These calculated values have been blurred a little, so none is exact.

The approximate DFT (r2SCAN) prediction for the unrelaxed work of separation of the interface between largely disordered Al3Ni and Al2O3 (remark: a learned potential made the glass) is 2.41 J/m².
The predicted unrelaxed work of separation for monolayer SnS2 on Ag(111), using approximate r2SCAN+rVV10, is about 0.61 J/m².
Turning to monolayer SnS2 on Sc(0001) (remark: the sheet didn't stay whole), the approximate r2SCAN+rVV10 unrelaxed work of separation amounts to 10.20 J/m².
This section concerns the interface between PtW and Al2O3 (remark: a learned potential made the glass), whose unrelaxed work of separation in approximate DFT (r2SCAN) is about 1.9 J/m².
With the approximate r2SCAN+rVV10 functional, the unrelaxed work of separation for the Bi(0001)–monolayer GaSe interface works out to about 0.26 J/m².
In approximate DFT (r2SCAN), the unrelaxed work of separation associated with the interface between crystalline HfMoN2 and HfO2, with 2 interfacial O atoms per nm² (remark: a learned potential made the glass) is about 4.1 J/m².
Within the approximate DFT (r2SCAN) approximation, the unrelaxed work of separation for crystalline Re on amorphous HfSiO4 with 7 O/nm² between them (remark: a learned potential made the glass) takes the value 0.6 J/m².
Estimated unrelaxed work of separation for the Ta(110)–monolayer MoSSe (S side down) interface (approximate r2SCAN+rVV10): about 1.66 J/m².
Here the unrelaxed work of separation for the PdBi2–monolayer GaSe interface is given by approximate r2SCAN+rVV10 as 0.55 J/m².
Estimated unrelaxed work of separation for the interface between Ti3V and HfO2 (remark: a learned potential made the glass) (approximate DFT (r2SCAN)): 4.15 J/m².
As for the interface between Ta3Ti and SiO2 (remark: a learned potential made the glass), the unrelaxed work of separation with approximate DFT (r2SCAN) comes out at 2.33 J/m².
Approximate DFT (r2SCAN) puts the unrelaxed work of separation for the interface between largely disordered Sc3Nb and Al2O3, with 2 interfacial O atoms per nm² (remark: a learned potential made the glass) at about 4.2 J/m².
We report the approximate r2SCAN+rVV10 unrelaxed work of separation for the NbSe2–monolayer WSSe (Se side down) interface as 0.58 J/m².
For the Ti2CCl2–monolayer GeSe interface, approximate r2SCAN+rVV10 gives the unrelaxed work of separation as 0.1 J/m².
